None of the values below was calculated or measured; each is a machine-learned estimate of what the named method would yield. Some random noise has been added.

Property: interstitial binding energy (relative to the existing neutral cluster and a distant neutral interstitial, positive if bound); system: the vacancy-centred Sb2V cluster in Si (Fd-3m) with the Mo_i defect attached; ML-estimated HSE06 value: 2.5 eV.
Modelling CuAu(101) deposited over 11.8 atoms of Zr per square nanometre on cuprite-type Cu2O(111) (remark: this method failed a lab check: a work of adhesion's change between two substrates) with ML-estimated r2SCAN+rVV10, one finds that the relaxed interfacial work of separation is 2.56 J/m2.
This section concerns the Cu(111)/Fe2P-type Pd2Si(0001) interface after the addition of 11.1 F atoms per square nanometre (remark: not checked against measurements), whose relaxed separation work (lower of the values for leaving the impurity on the film or on the substrate) in ML-estimated r2SCAN is 0.4 J/m2.
The entry for an interface between La3In and Si(001) containing the O_i defect (remark: an idealized interface) records the ML-estimated r2SCAN best-site segregation energy (interface minus semiconductor interior) as about -1.67 eV.
